melt-quenched amorphous 69.3TeO2–30.7Ta2O5 (mol%) was studied in ML-DFT (r2SCAN) (remark: a learned potential made the glass), where its static dielectric constant equals 21.

Within ML-DFT (r2SCAN), melt-quenched amorphous 27.4Ta2O5–44.6SiO2–20.4MgO–7.6TiO2 (mol%) (remark: a learned potential made the glass) is found to have a predicted gap with tail states of 3.5 eV.

The (01-12) surface of Nd2Ti3O9 [P-3c1] (from the bulk band edges) was studied in ML-hybrid DFT (HSE06) (remark: 4f levels left out), where its ionization energy equals 7.1 eV.

NaMoO3 [Pnma] was studied in ML-DFT (r2SCAN), where its shear modulus equals 99 GPa.

HfZn2 [P-6m2] was studied in ML-DFT (r2SCAN), where its predicted band gap equals 0.0 eV.

Within ML-r²SCAN+rVV10, KY2LiTe4 [P-1] is found to have a shear modulus of 19 GPa.

Within ML-DFT (r2SCAN), BaSrCu4S6 [P41212] is found to have a predicted band gap of 0.0 eV.

Within ML-r²SCAN with hybrid band edges, the monolayer MoS2–Ti0.7Sc0.3S1.59N0.18 interface (remark: a learned potential made the glass; this method failed a lab check) is found to have an electron barrier of 0.6 eV.

Cd7Ga [P-6m2] was studied in ML-PBEsol + spin-orbit coupling, where its phonon-limited resistivity at 300 K equals 11 μΩ cm.

Within an ML model of a dielectric-dependent hybrid + spin-orbit coupling, the NaNbO3/BaSnO3 heterojunction on a (001) CaTiO3 substrate (remark: this method failed a lab check) is found to have an electron barrier from the first layer into the second of 0.0 eV.

Within ML-DFT (r2SCAN), Hf3O3N2 [Cmc21] is found to have a static dielectric constant of 16.

PbHfO3/BaTiO3 on BaSnO3(001) was studied in an ML model of a dielectric-dependent hybrid + spin-orbit coupling (remark: this method failed a lab check), where its hole barrier from the first layer into the second equals 0.4 eV.

HgInAlSe4 [I-4] was studied in ML-hybrid DFT (HSE06), where its formation energy equals -0.7 eV/atom.

Within ML-DFT (r2SCAN), Li solute in Au at 700 K is found to have a free energy of segregation to grain boundaries of -0.1 eV.

Within ML-r²SCAN+rVV10 with HSE06 band edges, the CeO2(110)/Ni(111) interface is found to have an electron barrier of 0.9 eV.

trigonal Te(10-10) grown on tetragonal MnF2(100), lattice match 2 was studied in ML-r²SCAN+rVV10 with HSE06 band edges, where its valence offset (film less substrate) equals 2.3 eV.

Within ML-DD-RSH-CAM, a sulfur-site vacancy (V_{S}) in bismuth oxysulfide [P-3m1] (remark: further charges may be stable) is found to have a transition level above valence band (+1/0) of 1.8 eV.

Within ML-r²SCAN+rVV10, melt-quenched amorphous 38ZnO–34SnO2–28MgO (mol%) (remark: a learned potential made the glass) is found to have a Young's modulus of 119 GPa.

NaInGeSiAs4 [Fddd] was studied in ML-r²SCAN+rVV10, where its shear modulus equals 18 GPa.

Within ML-DFT (r2SCAN), the (132) KAl2SbO6 surface [P2/m] is found to have a surface energy of 1.0 J/m2.

Within ML-r²SCAN+U, CuTi11O24 [C222] (remark: without LO-TO splitting) is found to have a highest zone-center phonon frequency of 861 cm-1.

Within ML-DFT (r2SCAN), BaAuAlGe2 [I4mm] is found to have a plasma frequency of 5.2 eV.

Within ML-DFT (r2SCAN), the (114) RbAcNb2O7 surface [Imma] (from the bulk band edges) is found to have an ionization energy of 5.9 eV.

Sr3Ga4O9 [P-1] was studied in ML-HSE06+D3, where its formation energy equals -2.5 eV/atom.